Approximate values from a learned model for possibly hypothetical materials (not calculations):

HfZrBiP in P6₃mc, no. 186
functional: ML-DFT-r2SCAN
direction-averaged coefficient of linear thermal expansion (CLTE) at room temperature: 8.5 10⁻⁶/K

solid solution of tellurium in copper at a temperature of 650 K
functional: ML-DFT-r2SCAN
segregation free energy at grain boundaries (ΔF_seg): -0.94 eV

La0.5Bi0.5ScO3/PbSnO3 on AgTaO3(001)
functional: an ML model of a dielectric-dependent hybrid + spin-orbit coupling
remark: this method failed a lab check
barrier height for electrons going from La₀.₅Bi₀.₅ScO₃ to PbSnO₃: -0.92 eV

interface between ZrIr₂ and AlGaN₂ (0001̄)
functional: ML-DFT-r2SCAN
interfacial energy: 1.22 J/m^2

tin monoxide monolayer on a tantalum nitride (110) electrode
functional: ML-r2SCAN+rVV10
unrelaxed interfacial cleavage energy: 1.92 J/m^2

MgMnTeO6 in P21212, Mn on Te's site, in the growth that favours it most
functional: ML-r2SCAN+rVV10 with HSE06 band edges
remark: further charges may be stable
defect formation energy with E_F halfway between the VBM and CBM: 2.14 eV

K₂CuCrF₆ in Pmmn, no. 59
functional: ML-r2SCAN+U
electron band mass: 2.8 m_0

ordered Sn₀.₅Ge₀.₅O₂ in I4₁md, no. 109, Ga substitutional on Sn
functional: ML-r2SCAN with HSE06 band edges
remark: further charges may be stable
(+1/0) defect level above the top of the valence band: 0.30 eV